Estimated by a model fitted to DFT

## monoclinic HfO2, La_Hf-Se_O pair
surrogate HSE06 results
remark: shallow levels aren't counted
ε(+5/+3) − E_V: 0.93 eV